crystal  functional  remark  electron Schottky barrier [eV]
Pt (100)/monolayer GeS junction  ML-r²SCAN+rVV10 with HSE06 band edges  this method failed a lab check  1.0
Pb (100)/monolayer Bi2Te3 junction  ML-r²SCAN+rVV10 with HSE06 band edges  this method failed a lab check  -0.7